ML-r2SCAN+U gives W3O5 (space group R3m) a predicted direct gap Eg^dir of 1.18 eV.
ML-HSE06 predicts that Sr2PdSn2O8 (space group C2/m) has a predicted direct gap Eg^dir of 3.81 eV.
ML-HSE06 predicts that CsLu2AgSe4 (space group Cmcm) has a predicted direct gap Eg^dir of 2.24 eV.
ML-r2SCAN gives Fr2PuF6 (space group P-3m1) a predicted direct gap Eg^dir of 1.66 eV.
ML-r2SCAN gives Ba4InRu3O12 (space group Cm) a predicted direct gap Eg^dir of 0.47 eV.
ML-r2SCAN+U gives Ba3La3O8 (space group P-1) a predicted direct gap Eg^dir of 1.78 eV.
ML-r2SCAN+rVV10 predicts that C12H28BrN (space group I-4) has a predicted direct gap Eg^dir of 5.05 eV.
ML-HSE06 gives Na2NbO2(PO4) (space group C2/m) a predicted direct gap Eg^dir of 5.27 eV.
ML-HSE06 gives SrYAuAs2 (space group P6_3mc) a predicted direct gap Eg^dir of 0.40 eV.
ML-HSE06 gives LiTl3Cl6 (space group P2_1/c) a predicted direct gap Eg^dir of 2.74 eV.
ML-HSE06 gives K2BaYTe3F (space group P2_1/m) a predicted direct gap Eg^dir of 2.24 eV.
ML-r2SCAN predicts that Na2Sc2NpS6 (space group C2/m) has a predicted direct gap Eg^dir of 1.55 eV.
ML-HSE06 predicts that AgZn3PS6 (space group Cc) has a predicted direct gap Eg^dir of 3.15 eV.
ML-r2SCAN predicts that RbVTe3 (space group Pbcm) has a predicted direct gap Eg^dir of 0.32 eV.
ML-r2SCAN+rVV10 predicts that C13H9AlBCl6N (space group P-1) has a predicted direct gap Eg^dir of 1.92 eV.
ML-HSE06 gives Sr5Nd4Br2O16 (space group P-1) (remark: 4f levels left out) a predicted direct gap Eg^dir of 4.12 eV.